Rough figures, taken from calculations and perturbed at random.

Entry for B on Ga's site next to C on As's site in zinc-blende GaAs (F-43m): approximate DFT-HSE06 E_bind for neutral defects (positive = bound) = 0.19 eV.
[approximate DFT-HSE06] The E_bind for neutral defects (positive = bound) for the complex formed by F incorporated on the O sublattice and Ti incorporated on the Hf sublattice (F_O–Ti_Hf) in zircon-type hafnium silicate is about 3.68 eV.
The approximate DFT-HSE06 E_bind for neutral defects (positive = bound) for the complex formed by F incorporated on the O sublattice and Ga incorporated on the Ge sublattice (F_O–Ga_Ge) in tetragonal germanium dioxide is 3.78 eV.
We report the approximate DFT-HSE06 E_bind for neutral defects (positive = bound) for the complex formed by Al at a substitutional site and an interstitial O atom (Al_Si–O_i) in diamond cubic silicon (No. 227) as 0.60 eV.
For reference, the approximate DFT-HSE06 E_bind for neutral defects (positive = bound) for the complex formed by Al incorporated on the Hf sublattice and Sc incorporated on the Hf sublattice (Al_Hf–Sc_Hf) in monoclinic hafnium oxide (remark: the host may rearrange around Al_Hf–Sc_Hf(0)) is about 2.2 eV.
For reference, the approximate DFT-HSE06 E_bind for neutral defects (positive = bound) for the complex formed by Hf incorporated on the In sublattice and Mg incorporated on the Zn sublattice (Hf_In–Mg_Zn) in IGZO (InGaZnO4) (No. 10, chemically ordered alloy) is about 0.24 eV.
Our approximate DFT-HSE06 estimate of the E_bind for neutral defects (positive = bound) for the complex formed by Cl incorporated on the O sublattice and a Zn monovacancy (Cl_O–V_Zn) in zincite (zinc oxide) is 3.35 eV.
Approximate DFT-HSE06 | Ta on Hf's site next to a vacancy of Zr in HfZrO4 (Pc, an ordered alloy) (remark: the host may rearrange around Ta_Hf–v_Zr(0); Ta_Hf–v_Zr can rearrange into a lower defect; v_Zr(0) can rearrange into a lower defect; the host may rearrange around v_Zr(0); v_Zr can rearrange into a lower defect) | E_bind for neutral defects (positive = bound) | 4.11 eV
The approximate DFT-HSE06 value of the E_bind for neutral defects (positive = bound) for the complex formed by Mo incorporated on the W sublattice and a S monovacancy (Mo_W–V_S) in tungstenite (tungsten disulfide) (No. 194) is about -0.65 eV.
We report the approximate DFT-HSE06 E_bind for neutral defects (positive = bound) for the complex formed by Mo incorporated on the W sublattice and N incorporated on the Se sublattice (Mo_W–N_Se) in 2H-tungsten diselenide (No. 194) as -0.73 eV.
[approximate DFT-HSE06] The E_bind for neutral defects (positive = bound) for the complex formed by F incorporated on the O sublattice and Hf incorporated on the Ga sublattice (F_O–Hf_Ga) in β-gallium oxide (No. 12) is -0.9 eV.
